Task: estimate the ML-r2SCAN+rVV10 result for C7H6PtN5 (space group P21/c).
Answer: elastic constant (C11) 30 GPa

Q: What does ML-r2SCAN+rVV10 and r2SCAN give for Ba2SiGeSe7 (space group Ama2)?
A: The elastic constant (C11) is 56 GPa.

Q: What does ML-r2SCAN meta-GGA give for Pd3La5 (space group Cmc21)?
A: The elastic constant (C11) is 66 GPa.

Q: What does ML-r2SCAN meta-GGA give for VZrSb (space group I4/mmm)?
A: The elastic constant (C11) is 143 GPa.

Task: estimate the ML-r2SCAN meta-GGA result for FeMo3Zr2 (space group Amm2).
Answer: elastic constant (C11) 258 GPa

Task: estimate the ML-r2SCAN+rVV10 result for Y3LaS4 (space group Cmmm).
Answer: elastic constant (C11) 184 GPa

Task: estimate the ML-r2SCAN meta-GGA result for AlNi2Fe2 (space group Immm).
Answer: elastic constant (C11) 259 GPa

Q: What does ML-r2SCAN meta-GGA give for Hf7TeO16 (space group P21)?
A: The elastic constant (C11) is 327 GPa.

Task: estimate the ML-r2SCAN meta-GGA result for CuLi (space group P-6m2).
Answer: elastic constant (C11) 101 GPa

Task: estimate the ML-r2SCAN meta-GGA result for V2TaSc2Ho2Ge2C2 (space group P4mm).
Answer: elastic constant (C11) 232 GPa

Q: What does ML-r2SCAN meta-GGA give for CuCoY2 (space group Amm2)?
A: The elastic constant (C11) is 98 GPa.

Q: What does ML-r2SCAN meta-GGA give for Bi5Ge (space group Cmmm)?
A: The elastic constant (C11) is 73 GPa.

Task: estimate the ML-r2SCAN+rVV10 result for Sb8H14O12Sr2 (space group P21/c).
Answer: elastic constant (C11) 45 GPa

Task: estimate the ML-r2SCAN+rVV10 result for BiY5Sb4 (space group R-3m).
Answer: elastic constant (C11) 118 GPa

Q: What does ML-r2SCAN meta-GGA give for SrTaO3Cl (space group Pnma)?
A: The elastic constant (C11) is 153 GPa.

Task: estimate the ML-r2SCAN meta-GGA result for VMo3 (space group Pm-3n).
Answer: elastic constant (C11) 460 GPa

Q: What does ML-r2SCAN meta-GGA give for Ni2Zr4Mg2PuAs3 (space group P4/mmm)?
A: The elastic constant (C11) is 188 GPa.

Task: estimate the ML-r2SCAN meta-GGA result for Sc4Zr3O12 (scandium zirconate) (space group P-1).
Answer: elastic constant (C11) 318 GPa

Q: What does ML-r2SCAN meta-GGA give for La3PtGa3 (space group C2/m)?
A: The elastic constant (C11) is 87 GPa.

Q: What does ML-r2SCAN meta-GGA give for Ni4Co5V5O24 (space group I-4m2)?
A: The elastic constant (C11) is 304 GPa.

Q: What does ML-r2SCAN+rVV10 give for LaB2O4Cl (space group P-1)?
A: The elastic constant (C11) is 203 GPa.

Task: estimate the ML-r2SCAN+U result for Fe4ZnCl12 (space group C2/c).
Answer: elastic constant (C11) 29 GPa

Task: estimate the ML-r2SCAN meta-GGA result for CrTi15N8 (space group Pm-3m).
Answer: elastic constant (C11) 389 GPa

Q: What does ML-r2SCAN+rVV10 give for BeCN2 (space group P63cm)?
A: The elastic constant (C11) is 258 GPa.